an ML model of a dielectric-dependent hybrid + spin-orbit coupling gives β-In0.5Ga1.5O3/β-Al0.75Ga1.25O3 on β-Al0.5Ga1.5O3(010) (remark: this method failed a lab check) a hole barrier from the first layer into the second of 0.1 eV.